amorphous Zr48Sc27Te25 oxide was studied in ML-r2SCAN with HSE06's shift (remark: a learned potential made the glass; this method failed a lab check), where its predicted Tauc-plot optical bandgap equals 4.2 eV.

Within ML-r2SCAN with HSE06 band edges, Ta$_{5}$B$_{6}$ on a β-Ga$_{2}$O$_{3}$(100) substrate (remark: this method failed a lab check) is found to have a φ$_{Bn}$ of 0.4 eV.